| formula | space group | theory | remark | result |
|---|---|---|---|---|
| sodium zirconium fluoride Na2ZrF6 | P-31m | ML-r2SCAN shifted to the HSE06 gap | - | refractive index at 589 nm 1.44 |
| scandium yttrium ruthenium germanide Sc2YRu3Ge3 | Amm2 | ML-r2SCAN | - | min. plasma freq. 1.05 eV |
| tantalum platinum antimonide TaPt5Sb | P4/mmm | ML-r2SCAN | - | elastic tensor component C11 265 GPa |
| As2CaO6Rb2 | C2/m | ML-r2SCAN | - | estimated direct band gap 4.50 eV |
| ZrSc4NbAl6Zn19 | R3m | ML-r2SCAN | - | min. plasma freq. 2.64 eV |
| 3C-SiC(110)/ZrNi2Ga interface | - | ML-r2SCAN with HSE06 band edges | this method failed a lab check | p-type Schottky barrier 1.64 eV |
| TiCuPdAl intermetallic | F-43m | ML-r2SCAN | - | lowest plasmon energy ħω_pl 14.6 eV |
| Ga3Rh2Pd | P4/mmm | ML-r2SCAN | - | ε″ (interband, 1.25 eV) 19.5 |
| NbNi2Pd intermetallic | P4/mmm | ML-r2SCAN | - | imaginary relative permittivity (2nk) at 633 nm 40.0 |
| BLu3Mn2Se8 | R-3m | ML-PBEsol | - | energy gain of the FM state over the most stable alternative spin configuration -57 meV per magnetic atom |
| glassy Al0.39Mg0.23Si0.21Sr0.17O1.405 | - | ML-r2SCAN+rVV10 | a learned potential made the glass | bond length averaged over all bonds 2.010 angstrom |
| C7H7BrN2S | P-1 | ML-r2SCAN+rVV10 | - | elastic tensor component C12 9 GPa |